Machine-learning estimates, not calculations

* monoclinic HfO2, Hf_i defect next to the Ti_Hf substitutional defect: estimated HSE06 (remark: shallow levels aren't counted) position of the +3/+2 level above the VBM 3.13 eV